Estimates, from a fitted model

Columns: ML-estimated bandgap [eV]; ML-estimated highest Raman-active frequency [cm^-1]; ML-estimated room-temperature thermal conductivity [W/mK]; ML-estimated ΔH_f [eV per atom]; ML-estimated Debye characteristic temperature [K]
potassium thioantimonite: 2.80 330 1.06 -1.1 197
I4/mmm LiCaGaN2: 2.95 670 6.8 -0.9 594
MnTiAsO5: 2.17 890 2.31 -2.3 455
As2Ca4S9: 2.39 430 1.83 -1.3 292
FePO: 0.51 650 14.4 -1.2 767
Rb2PdCl4: 1.94 330 1.15 -1.6 163
HfCuO2: 3.12 710 4.20 -2.6 353
SbV3O9: 1.49 960 2.96 -2.2 411